Properties predicted by machine learning for real and hypothetical materials

When glassy Al₁₄.₈Sc₈.₈Si₈.₄Mg₈O₆₀.₁ is calculated with an ML model of a learned potential, the mass density ρm is 2.97 g/cm^3.
We ran an ML model of a learned potential on glassy Si₃₁.₄La₆O₄₄.₅N₁₈.₂ and found that its mass density ρm is 3.26 g/cm^3.
When amorphous Sb62Sn38 oxide is calculated with an ML model of a learned potential, the mass density ρm is 4.49 g/cm^3.
We ran an ML model of a learned potential on amorphous As36Y33Ta31 oxynitride with 11% N and found that its mass density ρm is 5.68 g/cm^3.
We ran an ML model of a learned potential on glassy antimony-tellurium-selenium-sulfur (22 at.% Sb, 5 at.% Te, 69 at.% Se and 4 at.% S) and found that its mass density ρm is 4.86 g/cm^3.
When glassy Al₁₆.₃Si₁₁Ta₈.₂O₆₀N₄.₅ is calculated with an ML model of a learned potential, the mass density ρm is 3.93 g/cm^3.
We ran an ML model of a learned potential on amorphous As37Te63 and found that its mass density ρm is 5.49 g/cm^3.
We ran an ML model of a learned potential on amorphous Si35Sr33Mg19Al13 oxide and found that its mass density ρm is 3.36 g/cm^3.
When amorphous Si52Y38Ta10 oxide is calculated with an ML model of a learned potential, the mass density ρm is 4.02 g/cm^3.
When glassy gallium-silicon-arsenic-antimony (6 at.% Ga, 27 at.% Si, 28 at.% As and 39 at.% Sb) is calculated with an ML model of a learned potential, the mass density ρm is 4.97 g/cm^3.
When glassy Si₂₈.₈La₁₀.₁O₃₇.₉N₂₃.₂ is calculated with an ML model of a learned potential, the mass density ρm is 3.85 g/cm^3.
When amorphous Si36La33Al22Ta9 oxide is calculated with an ML model of a learned potential, the mass density ρm is 4.47 g/cm^3.
When glassy germanium-selenium-sulfur (38 at.% Ge, 24 at.% Se and 38 at.% S) is calculated with an ML model of a learned potential, the mass density ρm is 3.49 g/cm^3.
When glassy silicon-antimony-selenium (5 at.% Si, 38 at.% Sb and 57 at.% Se) is calculated with an ML model of a learned potential, the mass density ρm is 4.93 g/cm^3.
When amorphous Sr52As48 oxynitride with 36% N is calculated with an ML model of a learned potential, the mass density ρm is 4.31 g/cm^3.
When glassy silicon-arsenic-antimony-selenium-sulfur (8 at.% Si, 32 at.% As, 20 at.% Sb, 8 at.% Se and 32 at.% S) is calculated with an ML model of a learned potential, the mass density ρm is 3.88 g/cm^3.
When glassy Si₁₆.₆Al₁₅.₆Ta₃.₂O₆₄.₆ is calculated with an ML model of a learned potential, the mass density ρm is 2.94 g/cm^3.
We ran an ML model of a learned potential on glassy La₂₀.₅Si₉.₉Al₇.₆O₆₂ and found that its mass density ρm is 4.84 g/cm^3.
When glassy Si₁₃.₄Ti₁₀.₉Al₁₀.₉O₆₄.₉ is calculated with an ML model of a learned potential, the mass density ρm is 2.84 g/cm^3.
When glassy germanium-silicon-selenium (8 at.% Ge, 14 at.% Si and 78 at.% Se) is calculated with an ML model of a learned potential, the mass density ρm is 3.58 g/cm^3.
When glassy germanium-arsenic-antimony-selenium (14 at.% Ge, 8 at.% As, 14 at.% Sb and 64 at.% Se) is calculated with an ML model of a learned potential, the mass density ρm is 4.44 g/cm^3.
When glassy gallium-selenium-sulfur (43 at.% Ga, 5 at.% Se and 52 at.% S) is calculated with an ML model of a learned potential, the mass density ρm is 3.51 g/cm^3.
When glassy germanium-arsenic-selenium (41 at.% Ge, 18 at.% As and 41 at.% Se) is calculated with an ML model of a learned potential, the mass density ρm is 4.63 g/cm^3.
We ran an ML model of a learned potential on glassy germanium-silicon-arsenic-tellurium (10 at.% Ge, 6 at.% Si, 15 at.% As and 69 at.% Te) and found that its mass density ρm is 5.19 g/cm^3.
When amorphous Ge40Te55Se5 is calculated with an ML model of a learned potential, the mass density ρm is 5.30 g/cm^3.
When amorphous Ti44As36Sr20 oxide is calculated with an ML model of a learned potential, the mass density ρm is 4.16 g/cm^3.
When amorphous Al67Ta33 oxide is calculated with an ML model of a learned potential, the mass density ρm is 4.91 g/cm^3.
When glassy gallium-germanium-selenium (8 at.% Ga, 32 at.% Ge and 60 at.% Se) is calculated with an ML model of a learned potential, the mass density ρm is 4.45 g/cm^3.
We ran an ML model of a learned potential on glassy Te₂₃.₈Mg₁₅.₂O₅₇.₃N₃.₇ and found that its mass density ρm is 4.31 g/cm^3.
We ran an ML model of a learned potential on glassy germanium-arsenic-antimony-selenium (26 at.% Ge, 7 at.% As, 11 at.% Sb and 56 at.% Se) and found that its mass density ρm is 4.57 g/cm^3.
We ran an ML model of a learned potential on amorphous As74Al16Y10 oxynitride with 36% N and found that its mass density ρm is 4.18 g/cm^3.
We ran an ML model of a learned potential on amorphous La46Al42Si12 oxide and found that its mass density ρm is 4.62 g/cm^3.